CrRh3Si2 (space group P-3) / ML-r2SCAN / imaginary part of the interband dielectric function at 0.75 eV: 41.1
ordered ScIn0.25Ga0.75 (space group P4/mmm) / ML-r2SCAN / color coordinate L*: 79.2
RbCaIBr2 (space group P4mm) / ML-r²SCAN+rVV10 shifted to the HSE06 gap / birefringence at 589 nm: 0.0222
SrLu6Mg5 (space group Cmmm) / ML-r2SCAN / density of states at the Fermi energy: 0.98 per eV per atom